ML-r2SCAN+rVV10 with HSE06 band edges gives tetragonal AcOBr(001) grown on orthorhombic PbZrO3(001) a ΔEv (film relative to the substrate) of -1.97 eV.

ML-r2SCAN+rVV10 with HSE06 band edges gives orthorhombic SiSe2(100) grown on orthorhombic ZnSb(001) a ΔEv (film relative to the substrate) of -1.93 eV.

ML-r2SCAN+rVV10 with HSE06 band edges predicts that trigonal SnSe2(0001) grown on InSe(0001) [P6_3/mmc] has a ΔEv (film relative to the substrate) of -0.67 eV.

ML-r2SCAN+rVV10 with HSE06 band edges gives trigonal SrSb2O6(11-20) grown on tetragonal AlInP2(100) [zincblende (110)] a ΔEv (film relative to the substrate) of -3.25 eV.

ML-r2SCAN+rVV10 with HSE06 band edges gives defect chalcopyrite ZnAl2Te4(100) grown on cubic HfO2(110) a ΔEv (film relative to the substrate) of 0.46 eV.

ML-r2SCAN+rVV10 with HSE06 band edges gives β-PbF2(110) grown on cubic SrF2(111) a ΔEv (film relative to the substrate) of 2.12 eV.

ML-r2SCAN+rVV10 with HSE06 band edges predicts that cubic CsF(100) grown on cubic SrCl2(110) has a ΔEv (film relative to the substrate) of -1.11 eV.

ML-r2SCAN+rVV10 with HSE06 band edges gives 4H SiC(11-20) grown on cubic ZnSe2(100) a ΔEv (film relative to the substrate) of -1.15 eV.

ML-r2SCAN+rVV10 with HSE06 band edges gives Pm-3m KHgF3(100) on I-42d CuInSe2(110) a ΔEv (film relative to the substrate) of -1.37 eV.

ML-r2SCAN+rVV10 with HSE06 band edges gives SnSe(100) [Pnma] grown on rhombohedral NiTiO3(0001) a ΔEv (film relative to the substrate) of 2.02 eV.

ML-r2SCAN+rVV10 with HSE06 band edges gives orthorhombic FeSe2(101) grown on cubic ZnGa2O4(100) a ΔEv (film relative to the substrate) of 3.13 eV.

ML-r2SCAN+rVV10 with HSE06 band edges predicts that P2/c MgWO4(010) on Fm-3m Mg2Sn(110), fit 2 has a ΔEv (film relative to the substrate) of -4.49 eV.

ML-r2SCAN+rVV10 with HSE06 band edges gives trigonal SrMg2Bi2(0001) grown on monoclinic Ba2Bi2O5(100) a ΔEv (film relative to the substrate) of 2.59 eV.

ML-r2SCAN+rVV10 with HSE06 band edges predicts that cubic AlSb(110) grown on tetragonal MgF2(110), fit 2 has a ΔEv (film relative to the substrate) of 6.70 eV.

ML-r2SCAN+rVV10 with HSE06 band edges gives palmierite-type Sr3V2O8(0001) grown on tetragonal CuGaSe2(110) a ΔEv (film relative to the substrate) of -2.48 eV.

ML-r2SCAN+rVV10 with HSE06 band edges gives I41/amd TiO2(101) on P21/c As2Se3(010) a ΔEv (film relative to the substrate) of -2.61 eV.

ML-r2SCAN+rVV10 with HSE06 band edges predicts that monoclinic ZnWO4(110) grown on B1 KI(100) has a ΔEv (film relative to the substrate) of -2.05 eV.

ML-r2SCAN+rVV10 with HSE06 band edges gives orthorhombic LaScO3(001) grown on tetragonal AgIn5Se8(001) a ΔEv (film relative to the substrate) of -0.89 eV.

ML-r2SCAN+rVV10 with HSE06 band edges gives Pnma Ca2SiO4(100) on P42/nmc HfO2(100) a ΔEv (film relative to the substrate) of -0.15 eV.

ML-r2SCAN+rVV10 with HSE06 band edges predicts that trigonal CuScS2(11-20) grown on monoclinic BiO2(100) has a ΔEv (film relative to the substrate) of 1.76 eV.

ML-r2SCAN+rVV10 with HSE06 band edges predicts that trigonal CaMg2Bi2(0001) grown on rhombohedral YOF(0001) has a ΔEv (film relative to the substrate) of 5.41 eV.

ML-r2SCAN+rVV10 with HSE06 band edges predicts that tetragonal CuBSe2(103) grown on cubic Si(100), fit 3 has a ΔEv (film relative to the substrate) of -0.19 eV.

ML-r2SCAN+rVV10 with HSE06 band edges gives P-62m CaAgP(10-10) on C2/m Al2O3(100) a ΔEv (film relative to the substrate) of 4.91 eV.

ML-r2SCAN+rVV10 with HSE06 band edges gives P-3m1 Ge2Sb2Te5(0001) on F-43m CdTe(111)B a ΔEv (film relative to the substrate) of 0.05 eV.